Approximate values from a learned model for possibly hypothetical materials:

When ScAlN$_2$(010) [wurtzite (10-10)] with a cubic LaAlO$_3$(110) overlayer, fit 2 is calculated with ML-r2SCAN+rVV10 with HSE06 band edges, the valence-band offset (LaAlO$_3$ minus ScAlN$_2$) is -2.20 eV.
We ran ML-r2SCAN+rVV10 with HSE06 band edges on AlSb(110) with an AlNbO$_4$(110) overlayer and found that its valence-band offset (AlNbO$_4$ minus AlSb) is -3.95 eV.